{"formula": "hexagonal SmMgSn", "sg": "No. 189", "xc": "ML-r²SCAN", "resistivity–mean free path product along the worst axis [×10⁻¹⁶ Ω m²]": 81}
{"formula": "monoclinic AlCo2Ru4As4", "sg": "No. 6", "xc": "ML-r²SCAN", "resistivity–mean free path product along the worst axis [×10⁻¹⁶ Ω m²]": 63}
{"formula": "orthorhombic FeRhIr2Pt2", "sg": "No. 26", "xc": "ML-r²SCAN", "resistivity–mean free path product along the worst axis [×10⁻¹⁶ Ω m²]": 18}
{"formula": "monoclinic Mg10Nb2FeIr5", "sg": "No. 6", "xc": "ML-r²SCAN", "resistivity–mean free path product along the worst axis [×10⁻¹⁶ Ω m²]": 59}